Q: What does ML-r2SCAN give for bismuth sulfide (Bi2S3) (space group Immm, no. 71) (300 K)?
A: The lattice contribution to thermal conductivity in the isotopically pure limit is 1.74 W m-1 K-1.

Task: estimate the ML-r2SCAN+rVV10 result for Mg2Be5Zn3Cd5As10 (space group P-1, no. 2).
Answer: isotope-pure κ_ph at T = 300 K, averaged over directions (BTE, r2SCAN) 1.23 W m-1 K-1

Task: estimate the ML-r2SCAN+rVV10 result for Ba3Al2As4 (space group P4122, no. 91) (300 K).
Answer: lattice contribution to thermal conductivity in the isotopically pure limit 1.38 W m-1 K-1

Q: What does ML-r2SCAN give for Cu2GaAlSe4 (space group I-4, no. 82) (temperature: 300)?
A: The isotope-pure κ_ph at T = 300 K, averaged over directions (BTE, r2SCAN) is 7.0 W m-1 K-1.

Q: What does ML-r2SCAN give for MgCd4Se5 (space group Cmc21, no. 36) (300 K)?
A: The lattice contribution to thermal conductivity in the isotopically pure limit is 3.8 W m-1 K-1.

Q: What does ML-r2SCAN give for Al4HfO8 (space group C2/m, no. 12)?
A: The isotope-pure κ_ph at T = 300 K, averaged over directions (BTE, r2SCAN) is 17.3 W m-1 K-1.

Task: estimate the ML-r2SCAN result for Mg4NbSb3N4O8 (space group P21, no. 4) (300 K).
Answer: lattice contribution to thermal conductivity in the isotopically pure limit 12.3 W m-1 K-1

Q: What does ML-r2SCAN+U give for BaDy2FeO5 (space group Pnma, no. 62) (300 K)?
A: The lattice contribution to thermal conductivity in the isotopically pure limit is 3.00 W m-1 K-1.

Q: What does ML-r2SCAN give for gallium trichloride (GaCl3) (space group C2, no. 5) (temperature: 300)?
A: The isotope-pure κ_ph at T = 300 K, averaged over directions (BTE, r2SCAN) is 0.90 W m-1 K-1.

Q: What does ML-r2SCAN give for Rb3H3P2O8 (space group C2/m, no. 12)?
A: The isotope-pure κ_ph at T = 300 K, averaged over directions (BTE, r2SCAN) is 0.81 W m-1 K-1.

Q: What does ML-r2SCAN give for Ba5Ca2AlSnH13 (space group R3, no. 146) (300 K)?
A: The lattice contribution to thermal conductivity in the isotopically pure limit is 1.98 W m-1 K-1.

Task: estimate the ML-r2SCAN result for NiNb6O16 (space group Cm) (temperature: 300).
Answer: isotope-pure κ_ph at T = 300 K, averaged over directions (BTE, r2SCAN) 3.6 W m-1 K-1